Surrogate-model predictions

| Formula | Theory | Remark | Interfacial work of separation [J m-2] |
|---|---|---|---|
| B2 thallium chloride (110)/tetragonal magnesium fluoride (110) | surrogate r2SCAN+rVV10 | - | 0.49 |
| P-62m Pt2Ge(10-11) on P42/mnm SnO2(110) | surrogate r2SCAN+rVV10 | this method failed a lab check: work of separation | 1.84 |